Estimates, from a fitted model

# ML-estimated C44 [gigapascals]; ML-estimated volume per atom [Å³]; ML-estimated Young's modulus [gigapascals]; ML-estimated incompressibility [GPa]; ML-estimated highest zone-centre phonon frequency [cm^-1]
Rb2SeBr6 = 9.4 32.4 19.9 16.1 223
TeCl6 = 4.59 30.0 11.7 7.6 415
GeSiO4 = 47.3 12.83 83 45.4 1077
niobium monotelluride (NbTe) = 85 21.6 141 96 233
Nb4.16Ni8.84 = 97 13.01 218 202 252
Dy2Si2Pb4S11 = 25.2 23.7 56 42.3 541
Ca2GeBrF7 = 22.2 16.12 54 49.0 642
BOCl = 3.71 18.66 19.6 10.4 1597
Al0.98Pt3.02 = 109 14.52 242 252 255
O5Si3 = 19.1 14.38 77 42.1 1157
Y5La2Pb3 = 29.3 31.0 71 52 153
Rb3Li3Tc2S3O19 = 13.1 15.08 33.2 21.3 1281
K0.95Cs0.05B5.67 = 76 10.92 238 127 1213
Ni0.68Zn0.32O = 85 9.45 199 184 541
RbHgBr3 = 8.5 34.9 22.2 19.2 194
Cs2AgDyCl6 = 8.1 30.6 28.9 26.4 291
Mn2.5Sb0.25Ga0.75 = 59 14.52 140 86 290
Cl6Na2Pt = 9.1 23.8 20.7 17.4 348
Cs2LiBiCl6 = 10.1 30.3 26.2 19.9 291
K9O26PbRb3W6 = 14.0 18.11 35.6 31.8 971
tetragonal BeSb (I4_1md) = 43.5 18.94 125 72 449
cubic YbGe12 (Fm-3m) = 35.1 20.3 90 70 266
BeRh3F11 = 41.6 11.70 72 46.5 739
CsRbI2 = 4.68 48.2 15.4 11.7 74.7
YAgS2 = 14.0 22.6 60 61 298
Ti23Al23Ni54 = 95 12.78 167 158 321
Hf6Ni = 41.4 20.6 113 111 197
CuHF = 16.0 9.81 49.7 45.0 1740
S3Si = 7.3 23.9 22.5 13.3 653
MgMn2Pb3S3O18 = 28.9 13.26 72 57 1183
AlAs3O18Sc6 = 66 12.07 174 150 950
KLuCl4 = 7.8 29.4 22.1 19.0 275